formula & method & remark & barrier height ΦBn [eV] \\
\hline
tetragonal Nb₂₁S₈(110) on a cubic K₂PtCl₆(100) substrate & ML-r²SCAN+rVV10 with HSE06 band edges & this method failed a lab check & 0.67 \\
tetragonal CoPt(100) on a rhombohedral NiTiO₃(0001) substrate & ML-r²SCAN+rVV10 with HSE06 band edges & this method failed a lab check & 1.28 \\
orthorhombic TiSi(210) on a cubic RuSi(100) substrate & ML-r²SCAN+rVV10 with HSE06 band edges & this method failed a lab check & 0.42 \\
orthorhombic V₃B₄(001) on a rhombohedral AlF₃(10-14) substrate & ML-r²SCAN+rVV10 with HSE06 band edges & this method failed a lab check & 3.27 \\
orthorhombic ScGe₂(010) on a cubic C(110) substrate & ML-r²SCAN+rVV10 with HSE06 band edges & this method failed a lab check & 4.34 \\
cubic NiAl(110) on an orthorhombic Sb₂S₃(100) substrate & ML-r²SCAN+rVV10 with HSE06 band edges & this method failed a lab check & 0.64 \\
Pm-3m LaSn3(100) on P-43m Cu3VSe4(110) & ML-r²SCAN+rVV10 with HSE06 band edges & this method failed a lab check & 0.56 \\
hexagonal Sc₅Ge₃(0001) on a cubic BAs(111)B substrate & ML-r²SCAN+rVV10 with HSE06 band edges & this method failed a lab check & 1.19 \\
hexagonal Be(0001) on a tetragonal KGa₃(112) substrate & ML-r²SCAN+rVV10 with HSE06 band edges & this method failed a lab check & 0.39 \\
hexagonal Hf(10-11) on an orthorhombic SnS(100) substrate & ML-r²SCAN+rVV10 with HSE06 band edges & this method failed a lab check & 0.26 \\
monoclinic Ni₅Ge₃(100) on a cubic ZnAl₂O₄(110) substrate, coincidence cell 2 & ML-r²SCAN+rVV10 with HSE06 band edges & this method failed a lab check & 2.62 \\
hexagonal Pr(0001) on a cubic Si(111) substrate & ML-r²SCAN+rVV10 with HSE06 band edges & this method failed a lab check; 4f levels left out & 0.38 \\
hexagonal MgB₂(10-10) on a monoclinic B₄C(010) substrate & ML-r²SCAN+rVV10 with HSE06 band edges & this method failed a lab check & 2.31 \\
hexagonal MgB₂(10-10) on a cubic Ge(111) substrate, coincidence cell 2 & ML-r²SCAN+rVV10 with HSE06 band edges & this method failed a lab check & 0.63 \\
TaN(10-10) (P-62m) on a monoclinic InGa₃N₄(010) [wurtzite (11-20)] substrate & ML-r²SCAN+rVV10 with HSE06 band edges & this method failed a lab check & 0.13 \\
hexagonal Nd(0001) on a hexagonal GaAs(10-10) substrate & ML-r²SCAN+rVV10 with HSE06 band edges & this method failed a lab check; 4f levels left out & 0.55 \\
orthorhombic V₂C(111) on a cubic SrO(100) substrate, coincidence cell 2 & ML-r²SCAN+rVV10 with HSE06 band edges & this method failed a lab check & 0.66 \\
Fm-3m Au(111) on Pm-3m RbGeI3(100) & ML-r²SCAN+rVV10 with HSE06 band edges & this method failed a lab check & 0.66 \\
cubic Al(111) on a tetragonal CuBS₂(103) substrate & ML-r²SCAN+rVV10 with HSE06 band edges & this method failed a lab check & 1.35 \\
cubic InTe(100) on an orthorhombic LaYO₃(001) substrate & ML-r²SCAN+rVV10 with HSE06 band edges & this method failed a lab check & 3.65 \\
cubic YSb(100) on a tetragonal HfSiO₄(100) substrate & ML-r²SCAN+rVV10 with HSE06 band edges & this method failed a lab check & 2.17 \\
hexagonal MoC(11-20) on a monoclinic Bi₂Ti₄O₁₁(100) substrate & ML-r²SCAN+rVV10 with HSE06 band edges & this method failed a lab check & 0.53 \\
P63/mmc La(0001) on F-43m BP(110) & ML-r²SCAN+rVV10 with HSE06 band edges & this method failed a lab check & 1.25 \\
orthorhombic Nb₃B₄(101) on an orthorhombic GeS(100) substrate & ML-r²SCAN+rVV10 with HSE06 band edges & this method failed a lab check & 0.63 \\
cubic TbTe(100) on a rhombohedral AlF₃(11-20) substrate, coincidence cell 2 & ML-r²SCAN+rVV10 with HSE06 band edges & this method failed a lab check; 4f levels left out & 1.68 \\
C2/m CuAl(001) on Ima2 Sr2In2O5(100) & ML-r²SCAN+rVV10 with HSE06 band edges & this method failed a lab check & 0.44 \\
hexagonal Zn(0001) on an orthorhombic SrV₂O₆(001) substrate & ML-r²SCAN+rVV10 with HSE06 band edges & this method failed a lab check & 0.53 \\
monoclinic NbAs₂(001) on a hexagonal BaAgSb(0001) substrate & ML-r²SCAN+rVV10 with HSE06 band edges & this method failed a lab check & 0.70 \\
cubic YMg(111) on an orthorhombic ZrO₂(100) substrate & ML-r²SCAN+rVV10 with HSE06 band edges & this method failed a lab check & 0.88 \\
orthorhombic IrGe(001) on a rhombohedral Al₂O₃(01-12) substrate & ML-r²SCAN+rVV10 with HSE06 band edges & this method failed a lab check & 4.01 \\
hexagonal Yb₃Si₅(10-10) on a hexagonal CdS(0001)A substrate & ML-r²SCAN+rVV10 with HSE06 band edges & this method failed a lab check & 0.17 \\
tetragonal Nb₄O₅(100) on a cubic Mg₃P₂(110) substrate, coincidence cell 2 & ML-r²SCAN+rVV10 with HSE06 band edges & this method failed a lab check & 0.42 \\